Estimated by a model fitted to DFT

surrogate r²SCAN+rVV10 run on cubic Sc3InN(100) on a cubic YPo(100) substrate finished: ideal work of separation = 1.54 J/m2
surrogate r²SCAN+rVV10 run on Pm-3m HfRu(100) on P63/mmc PtSb(10-11) finished: ideal work of separation = 4.29 J/m2
surrogate r²SCAN+rVV10 run on cubic MgAu(110) on an orthorhombic CaAg(001) substrate finished: ideal work of separation = 1.66 J/m2
surrogate r²SCAN+rVV10 run on P42/mnm NiF2(110) on Fm-3m Na2S(110) finished: ideal work of separation = 1.13 J/m2
surrogate r²SCAN+rVV10 run on Mg(0001) deposited on Al-terminated V2AlC(0001) (remark: this method has passed no lab check, and failed one on pairs that react) finished: ideal work of separation = 1.68 J/m2
surrogate r²SCAN+rVV10 run on hexagonal Zr5Ge3(0001) on a hexagonal Ta4AlC3(0001) substrate finished: ideal work of separation = 4.04 J/m2
surrogate r²SCAN+rVV10 run on bcc Nb(110) on a rhombohedral RbSmSe2(10-14) substrate (remark: this method failed a lab check: work of separation) finished: ideal work of separation = 1.42 J/m2
surrogate r²SCAN+rVV10 run on Pnma Pt3Ge2(100) on Fm-3m KI(110) (remark: this method failed a lab check: work of separation) finished: ideal work of separation = 0.7 J/m2
surrogate r²SCAN+rVV10 run on orthorhombic CoGe2(110) on a cubic GeTe(110) substrate (remark: this method failed a lab check: work of separation) finished: ideal work of separation = 1.45 J/m2
surrogate r²SCAN+rVV10 run on ilmenite-type CaSnO3(01-12) on a tetragonal CuGaS2(101) substrate finished: ideal work of separation = 1.06 J/m2
surrogate r²SCAN+rVV10 run on cubic BaS(100) on a cubic K2Se(111) substrate finished: ideal work of separation = 0.38 J/m2
surrogate r²SCAN+rVV10 run on P-3m1 SrMg2N2(0001) on Fm-3m ThO2(111) finished: ideal work of separation = 0.82 J/m2
surrogate r²SCAN+rVV10 run on hexagonal PdTe(10-10) on a TiSi2(001) (Cmcm) substrate finished: ideal work of separation = 1.73 J/m2
surrogate r²SCAN+rVV10 run on cubic CoSi(110) on a cubic Si(110) substrate (remark: this method failed a lab check: work of separation) finished: ideal work of separation = 2.44 J/m2
surrogate r²SCAN+rVV10 run on α-Ta(110) on an anti-Ruddlesden–Popper Ca4Bi2O(001) substrate (remark: this method failed a lab check: work of separation) finished: ideal work of separation = 1.43 J/m2
surrogate r²SCAN+rVV10 run on tetragonal NbAs(103) on a cubic Nb3Ge(100) substrate finished: ideal work of separation = 2.89 J/m2
surrogate r²SCAN+rVV10 run on Na(110) deposited on anatase-structured TiO2(101) (remark: this method failed a lab check: a work of adhesion's change between two substrates) finished: ideal work of separation = 1.13 J/m2
surrogate r²SCAN+rVV10 run on hexagonal HfB2(10-11) on a TiSi2-type RuAl2(001) substrate (remark: this method failed a lab check: work of separation) finished: ideal work of separation = 3.19 J/m2
surrogate r²SCAN+rVV10 run on cubic YH2(111) on a trigonal Sc2C(0001) substrate finished: ideal work of separation = 1.64 J/m2
surrogate r²SCAN+rVV10 run on monoclinic TaAs2(20-1) on an orthorhombic Hf3AlN(010) substrate finished: ideal work of separation = 3.78 J/m2
surrogate r²SCAN+rVV10 run on tetragonal TaMoN(001) on a rhombohedral CaCO3(10-14) substrate (remark: this method failed a lab check: work of separation) finished: ideal work of separation = 1.01 J/m2
surrogate r²SCAN+rVV10 run on P-6m2 LiPd(0001) on Cmc21 Mg2PN3(100) (remark: this method failed a lab check: work of separation) finished: ideal work of separation = 1.11 J/m2
surrogate r²SCAN+rVV10 run on hexagonal BaAgP(10-10) on a cubic Si(100) substrate finished: ideal work of separation = 1.65 J/m2
surrogate r²SCAN+rVV10 run on orthorhombic Cu2SnTe3(101) on a hexagonal Pd2Si(0001) substrate finished: ideal work of separation = 1.54 J/m2